A fitted model's guesses for possibly hypothetical materials:

When a neutral Si vacancy in Ti5Si4 [Pnma] (Si-rich) is calculated with ML-DFT (r2SCAN), the defect formation energy is 3.11 eV.

When monolayer WSSe (Se side down) on PtTe2 is calculated with ML-r2SCAN+rVV10 with HSE06 band edges (remark: this method failed a lab check), the electron barrier is 1.04 eV.

We ran ML-r2SCAN+rVV10 with HSE06 band edges on a Ta(110)/LiYF4(112) (scheelite type) stack and found that its electron barrier is 3.61 eV.

We ran ML-r2SCAN+rVV10 with HSE06 band edges on the Nb3Pt(111)/Ba3V2O8(01-12) interface (remark: this method failed a lab check) and found that its electron barrier is 0.81 eV.

When a Se vacancy (V(Se)) in SeO3 [P63] is calculated with ML-r2SCAN+rVV10 with HSE06 band edges (remark: further charges may be stable), the transition level above valence band (0/-1) is 2.97 eV.

We ran ML-DFT (r2SCAN) on MgGaAlGe [Pm] and found that its estimated band gap is 0.00 eV.

When the Cu(110)/1L-WS2 contact is calculated with ML-r2SCAN+rVV10 with HSE06 band edges (remark: this method failed a lab check), the electron barrier is 0.56 eV.

We ran ML-DFT (r2SCAN) on the Ga–Sc antisite pair in ordered Sc0.25Ga0.75N [Cm] (charge: 0) and found that its energy to exchange two nearby atoms is -0.62 eV.